Properties predicted by machine learning for materials that may not exist (not calculations)

Calculations on HfTi3N4 (Pm-3m, #221) with ML-DFT (r2SCAN) yield an average linear thermal expansivity at T = 300 K of 7.8 10⁻⁶/K.
With ML-r²SCAN, quasi-harmonic to first order, we obtain for LaSi6 (Ibam, #72) a mean linear thermal expansion coefficient at 300 K from r2SCAN of 11.5 10⁻⁶/K.
Calculations on Co6As (P4/mmm) with ML-r²SCAN, quasi-harmonic to first order yield a mean linear thermal expansion coefficient at 300 K from r2SCAN of 13.1 10⁻⁶/K.
With ML-DFT (r2SCAN), we obtain for PtC (platinum monocarbide) (P3m1, #156) an average linear thermal expansivity at T = 300 K of 6.0 10⁻⁶/K.
Calculations on LuTaO4 (lutetium orthotantalate) (P2_1/c, #14) with ML-DFT (r2SCAN) yield an average linear thermal expansivity at T = 300 K of 4.8 10⁻⁶/K.
With ML-r²SCAN, quasi-harmonic to first order, we obtain for ZrMgN (Pmmn) a mean linear thermal expansion coefficient at 300 K from r2SCAN of 9.7 10⁻⁶/K.
With ML-DFT (r2SCAN), we obtain for ZrTaCN (P4/nmm) an average linear thermal expansivity at T = 300 K of 6.7 10⁻⁶/K.
Calculations on Ti3V2GaMo5Ir (I4/mmm, #139) with ML-r²SCAN, quasi-harmonic to first order yield a mean linear thermal expansion coefficient at 300 K from r2SCAN of 6.7 10⁻⁶/K.
Calculations on Th6Si18SnH6S35 (C2/c, #15) with ML-r²SCAN, quasi-harmonic to first order yield a mean linear thermal expansion coefficient at 300 K from r2SCAN of 11.2 10⁻⁶/K.
Calculations on CaGa2O4 (monocalcium gallate) (Fd-3m, #227) with ML-DFT (r2SCAN) yield an average linear thermal expansivity at T = 300 K of 8.3 10⁻⁶/K.
Calculations on Mg6Mn3Ni3Te7Pd2 (Amm2, #38) with ML-r²SCAN, quasi-harmonic to first order yield a mean linear thermal expansion coefficient at 300 K from r2SCAN of 15.8 10⁻⁶/K.
With ML-DFT (r2SCAN), we obtain for SrCa3Te4Pd7 (R3m) an average linear thermal expansivity at T = 300 K of 17.6 10⁻⁶/K.
With ML-DFT (r2SCAN), we obtain for Li4V9Pt2S14 (C2/m, #12) an average linear thermal expansivity at T = 300 K of 14.5 10⁻⁶/K.
Calculations on LiAlSe2 (lithium aluminum diselenide) (Cm, #8) with ML-DFT (r2SCAN) yield an average linear thermal expansivity at T = 300 K of 9.9 10⁻⁶/K.
Calculations on Ho2RuSn (P4/mmm, #123) with ML-r²SCAN, quasi-harmonic to first order yield a mean linear thermal expansion coefficient at 300 K from r2SCAN of 11.6 10⁻⁶/K.
With ML-r²SCAN, quasi-harmonic to first order, we obtain for Li3YO3 (P2_1/c, #14) a mean linear thermal expansion coefficient at 300 K from r2SCAN of 14.7 10⁻⁶/K.
With ML-r²SCAN+rVV10, we obtain for AgZn6AlTe2S6 (Pmn2_1, #31) an average linear thermal expansivity at T = 300 K of 7.5 10⁻⁶/K.
Calculations on Al14Ga2CuRh7 (P-1, #2) with ML-r²SCAN, quasi-harmonic to first order yield a mean linear thermal expansion coefficient at 300 K from r2SCAN of 9.4 10⁻⁶/K.
With ML-DFT (r2SCAN), we obtain for HfAl3 (hafnium trialuminide) (Pm-3m, #221) an average linear thermal expansivity at T = 300 K of 11.6 10⁻⁶/K.
With ML-DFT (r2SCAN), we obtain for YAgSb2 (P4/nmm, #129) an average linear thermal expansivity at T = 300 K of 16.2 10⁻⁶/K.
Calculations on FeSi18C15S (Pmc21) with ML-r²SCAN, quasi-harmonic to first order yield a mean linear thermal expansion coefficient at 300 K from r2SCAN of 3.0 10⁻⁶/K.
Calculations on Hf3Al4C6 (R-3m, #166) with ML-DFT (r2SCAN) yield an average linear thermal expansivity at T = 300 K of 6.0 10⁻⁶/K.
Calculations on Cs2BaLaCu11Se9 (P-1, #2) with ML-r²SCAN+rVV10, quasi-harmonic to first order yield a mean linear thermal expansion coefficient at 300 K from r2SCAN of 19.5 10⁻⁶/K.
Calculations on RaCa4Se3S2 (I2_13, #199) with ML-r²SCAN, quasi-harmonic to first order yield a mean linear thermal expansion coefficient at 300 K from r2SCAN of 15.7 10⁻⁶/K.
With ML-r²SCAN+rVV10, quasi-harmonic to first order, we obtain for MoCoAs (Pnma, #62) a mean linear thermal expansion coefficient at 300 K from r2SCAN of 8.7 10⁻⁶/K.
Calculations on Y4Nb4AlSnC3 (Cmmm, #65) with ML-DFT (r2SCAN) yield an average linear thermal expansivity at T = 300 K of 7.1 10⁻⁶/K.
Calculations on CdRh2S4 (Fd-3m, #227) with ML-r²SCAN, quasi-harmonic to first order yield a mean linear thermal expansion coefficient at 300 K from r2SCAN of 6.3 10⁻⁶/K.
Calculations on SrAg2SeS (I4cm, #108) with ML-DFT (r2SCAN) yield an average linear thermal expansivity at T = 300 K of 21.0 10⁻⁶/K.
With ML-r²SCAN, quasi-harmonic to first order, we obtain for Sr2HfO4 (P-3m1) a mean linear thermal expansion coefficient at 300 K from r2SCAN of 9.7 10⁻⁶/K.
With ML-r²SCAN, quasi-harmonic to first order, we obtain for CuSi9C12 (R-3c, #167) a mean linear thermal expansion coefficient at 300 K from r2SCAN of 3.1 10⁻⁶/K.
With ML-r²SCAN, quasi-harmonic to first order, we obtain for CaMoB4 (P6/mmm, #191) a mean linear thermal expansion coefficient at 300 K from r2SCAN of 6.5 10⁻⁶/K.
Calculations on FeInSi2 (P2_1, #4) with ML-r²SCAN, quasi-harmonic to first order yield a mean linear thermal expansion coefficient at 300 K from r2SCAN of 12.5 10⁻⁶/K.